Machine-learning estimates, not calculations

ML-predicted HSE06 gives tantalum on the silicon site paired with a potassium atom at an interstitial site in β-Si3N4 a binding energy (positive if they attract) (Fermi level at the valence band's top) of -0.3 eV.

ML-HSE06 predicts that substitutional Hf on the Ga sublattice next to Mn replacing a Ga atom in wurtzite GaN has a Fermi-level-dependent binding energy at mid-gap of 0.62 eV.

surrogate HSE06 gives a nearest-neighbor pair of Y substituting for La and B on the Al site in rhombohedral LaAlO3 a binding energy (positive if they attract) (between neutral defects) of 0.05 eV.

surrogate HSE06 predicts that a complex of a Na_Si substitution and a V_Si vacancy in orthorhombic Si2N2O has a binding energy (positive if they attract) (Na_Si(-3) + v_Si(-2) → Na_Si–v_Si(-5)) of -1.2 eV.

ML-estimated HSE06 gives a single F atom replacing N and Mg occupying one B site side by side in cubic BN a pair binding energy at total charge 0 of 2.57 eV.

ML-predicted HSE06 gives the 1NN complex of an extra H atom between lattice sites with Cl occupying one Te site in cubic ZnTe a stabilization energy of the pair in Cl_Te(+1) + H_i(-1) → Cl_Te–H_i(0) of 1.1 eV.

ML-predicted HSE06 gives the As-on-B substitution next to one Re atom in place of a host B atom in cubic BAs (F-43m) a neutral complex dissociation energy of 0.5 eV.

ML-predicted HSE06 predicts that N on C's site next to interstitial Ni in diamond has a binding energy for N_C(+1) + Ni_i(0) → N_C–Ni_i(+1) of 0.85 eV.

estimated HSE06 gives an extra, interstitial copper atom beside a chromium interstitial in Hf0.5Zr0.5O2 in hafnia's polar orthorhombic form, with Hf and Zr in alternate (001) planes a binding energy (positive if they attract) (Fermi level at mid-gap) of 0.14 eV.

ML-DFT-HSE06 predicts that interstitial vanadium (V, which isn't a vacancy) next to interstitial vanadium (V, which isn't a vacancy) in diamond cubic Si (Fd-3m) has a pair binding energy (positive = bound) for neutral pair from neutral constituents of 1.5 eV.

ML-HSE06 gives Cl on O's site next to Na on Ga's site in β-Ga2O3 a binding energy, neutral complex from neutral partners of 4.06 eV.

ML-predicted HSE06 gives one Sc atom in place of a host Mg atom and Se on the O sublattice on neighbouring sites in rock-salt MgO a binding energy (positive if they attract) (Sc_Mg(+1) + Se_O(0) → Sc_Mg–Se_O(+1)) of 0.06 eV.

ML-predicted HSE06 predicts that tellurium in place of one oxygen atom beside substitutional tin on the indium sublattice in bixbyite In2O3 has a binding energy, neutral complex from neutral partners of 0.07 eV.

ML-predicted HSE06 predicts that C on Ga's site next to Mg on Ga's site in zinc-blende GaP has a binding energy (positive if they attract) (C_Ga(-1) + Mg_Ga(-1) → C_Ga–Mg_Ga(-2)) of 0.02 eV.

surrogate HSE06 predicts that the first-neighbour pair formed by substitutional Sn on the Ge site and an interstitial C atom in germanium has a binding energy (positive if they attract) (Sn_Ge(0) + C_i(0) → Sn_Ge–C_i(0)) of 0.22 eV.

ML-predicted HSE06 gives Ba on the Ti site next to an In_Sr substitution in tetragonal SrTiO3 (I4/mcm) a binding energy (positive if they attract) (between neutral defects) of 2.44 eV.

estimated HSE06 gives Cu at a site normally held by Si with one B atom in place of a host Si atom as its nearest neighbour in 4H-SiC a binding energy of the -1 complex of 0.35 eV.

ML-HSE06 gives the V_O-Be_i complex in wurtzite ZnO (P63mc) a charge-conserving binding energy for v_O(0) + Be_i(+2) → v_O–Be_i(+2) of 0.34 eV.

estimated HSE06 predicts that Li occupying one Si site immediately neighbouring C substituting for Si in α-quartz SiO2 (P3221) has a binding energy of the complex formed via C_Si(+1) + Li_Si(+1) → C_Si–Li_Si(+2) of 1.22 eV.

ML-estimated HSE06 predicts that Ga at a site normally held by Zr immediately neighbouring a single Ba atom replacing Zr in monoclinic ZrO2 has a pair binding energy (Ba_Zr(0) + Ga_Zr(0) → Ba_Zr–Ga_Zr(0)) of 1.72 eV.

surrogate HSE06 gives the Sn_Y-V_O pair in cubic Y2O3 (Ia-3) a reaction energy gain for Sn_Y(+1) + v_O(+2) → Sn_Y–v_O(+3) of -0.13 eV.

ML-estimated HSE06 gives a beryllium interstitial paired with interstitial hydrogen in polar orthorhombic HfO2 a binding energy for all-neutral constituents of 1.67 eV.

ML-HSE06 gives selenium in place of one oxygen atom beside oxygen replacing a titanium atom in rutile TiO2 (P42/mnm) a binding energy (positive if they attract) (Fermi level at the host's own trapped hole's level) of 1.14 eV.

surrogate HSE06 gives a complex of Mg occupying one Ga site and Sr occupying one Ga site at nearest-neighbour separation in zinc-blende GaSb a defect-pair binding energy for Mg_Ga(-1) + Sr_Ga(-1) + 2 h⁺ → Mg_Ga–Sr_Ga(0) of 0.06 eV.